ML-r2SCAN predicts that tetragonal BiCu2Y2 in P4/mbm, no. 127 has a highest plasma frequency of 3.95 eV. ML-r²SCAN+rVV10 predicts that orthorhombic Bi4ScLa6Ca in Cmmm, no. 65 has a highest plasma frequency of 2.44 eV. ML-r2SCAN gives orthorhombic YLa3Si2C in Immm, no. 71 a highest plasma frequency of 1.39 eV. ML-r2SCAN gives trigonal AuCu7Pd4 in P-3m1, no. 164 a highest plasma frequency of 6.80 eV.